Estimated by a model fitted to DFT

Task: estimate the surrogate HSE06 result for Ag on La's site next to Al on La's site in hexagonal La2O3 (P-3m1).
Answer: binding energy (positive if they attract) (Ag_La(0) + Al_La(0) → Ag_La–Al_La(0)) 0.49 eV

Q: What does ML-HSE06 give for the Be-Ag pair (Be_{Si}–Ag_{Si}) in silicon?
A: The binding energy (positive if they attract) (Fermi level at mid-gap) is 1.12 eV.

Q: What does estimated HSE06 give for the vacancy-W pair (Vac_{Hf}–W_{Hf}) in o-hafnia (Pca2_1)?
A: The binding energy (positive if they attract) (between neutral defects) is 4.12 eV.

Task: estimate the ML-estimated HSE06 result for the F-Br pair (F_{i}–Br_{O}) in rutile tin dioxide.
Answer: binding energy (positive if they attract) (between neutral defects) 2.59 eV

Q: What does ML-HSE06 give for the Fe-Co pair (Fe_{i}–Co_{i}) in alpha-aluminum oxide?
A: The binding energy (positive if they attract) (between neutral defects) is 0.75 eV.

Task: estimate the estimated HSE06 result for the Hf-Br pair (Hf_{Ge}–Br_{Si}) in zincblende Si0.5Ge0.5 (an ordered alloy).
Answer: binding energy (positive if they attract) (Br_Si(+1) + Hf_Ge(0) → Br_Si–Hf_Ge(+1)) 0.8 eV

Task: estimate the ML-predicted HSE06 result for the Zr-Nb pair (Zr_{Ga}–Nb_{Ga}) in gallium arsenide.
Answer: binding energy (positive if they attract) (Nb_Ga(0) + Zr_Ga(+1) → Nb_Ga–Zr_Ga(+1)) 0.17 eV

Task: estimate the ML-HSE06 result for the F-W pair (F_{i}–W_{Zr}) in monoclinic zirconium dioxide.
Answer: binding energy (positive if they attract) (W_Zr(+2) + F_i(-1) → W_Zr–F_i(+1)) 0.63 eV

Q: What does surrogate HSE06 give for Fe on Ga's site next to Mn on Ga's site in wurtzite GaN (P63mc)?
A: The binding energy (positive if they attract) (Fe_Ga(0) + Mn_Ga(+1) → Fe_Ga–Mn_Ga(+1)) is 0.28 eV.

Q: What does ML-predicted HSE06 give for the O-Ba pair (O_{i}–Ba_{Ga}) in beta-gallium(III) oxide?
A: The binding energy (positive if they attract) (Ba_Ga(-1) + O_i(0) → Ba_Ga–O_i(-1)) is 0.6 eV.

Task: estimate the ML-predicted HSE06 result for Mg on B's site next to a vacancy of B in BN (F-43m).
Answer: binding energy (positive if they attract) (between neutral defects) 2.29 eV

Task: estimate the estimated HSE06 result for the Li-P pair (Li_{i}–P_{Si}) in α-quartz silica (P3_221).
Answer: binding energy (positive if they attract) (P_Si(-1) + Li_i(+1) → P_Si–Li_i(0)) 2.1 eV

Q: What does surrogate HSE06 give for Te on C's site next to a vacancy of C in 4H-SiC (P63mc)?
A: The binding energy (positive if they attract) (Fermi level at the valence band's top) is -0.47 eV.

Task: estimate the estimated HSE06 result for the Cu-B pair (Cu_{i}–B_{C}) in diamond (carbon).
Answer: binding energy (positive if they attract) (between neutral defects) 5.08 eV

Task: estimate the ML-estimated HSE06 result for the H-Mn pair (H_{i}–Mn_{Mg}) in magnesium oxide.
Answer: binding energy (positive if they attract) (Mn_Mg(+1) + H_i(+1) → Mn_Mg–H_i(+2)) -0.08 eV

Task: estimate the ML-estimated HSE06 result for the Si-Se pair (Si_{Al}–Se_{N}) in aluminum nitride.
Answer: binding energy (positive if they attract) (Se_N(+1) + Si_Al(+1) → Se_N–Si_Al(+2)) -0.6 eV